Estimated by a model fitted to DFT

Compound	Method	Remark	Work of separation [J/m²]
P4/mmm NbRu(111) on P213 RuSi(110)	ML-predicted r2SCAN+rVV10	this method failed a lab check: work of separation	4.88
HgIn (11-20) on top of Ta2Ni (110)	ML-predicted r2SCAN+rVV10	-	2.92
Re (0001) on top of PtS (112)	ML-predicted r2SCAN+rVV10	this method failed a lab check: work of separation	2.93
P4/mbm YB4(100) on P2/c YTaO4(010)	ML-predicted r2SCAN+rVV10	this method failed a lab check: work of separation	1.14